Formula, Symmetry, Case, Method, Remark, Result
Zn2Ca2P2O, C2/m, -, ML-DFT (r2SCAN), -, largest ω_LO among the polar modes 529 cm^-1
ZnCd2O3, P-3m1, at 300 K, ML-DFT (r2SCAN), -, percentage of κ_lat carried by phonon coherences 11.4
C20H18BaO, P2_1, -, ML-hybrid DFT (HSE06), -, predicted direct gap E_g^dir 3.86 eV
Sn5AlTi4Y5, Amm2, -, ML-DFT (r2SCAN), -, cohesive energy E_c including the spin-orbit interaction 4.53 eV/atom
ThIF3, Pnma, -, ML-r2SCAN with spin–orbit coupling, -, linear spin-splitting coefficient of the conduction band 0.0000 eV Å
Pt4Pd4Mn, I4/mmm, -, ML-DFT (r2SCAN), -, average interband contribution to Im(ε) in the 800–2500 nm range 51.2
InZn2AgSe4, Pm, -, ML-DFT (r2SCAN), -, shear wave velocity 1.81 km s⁻¹
Ti8C5(01-12) on SnTe(111), -, -, ML-r2SCAN+rVV10 with HSE06 band edges, this method failed a lab check, p-type Schottky barrier 0.11 eV